Calculated results with some random noise added

According to approximate HSE06, a vacancy on the O sublattice adjacent to interstitial H in monoclinic HfO2 (remark: at or just beyond a band edge in HSE06) has a ε(-2/-3) − E_V of 5.8 eV.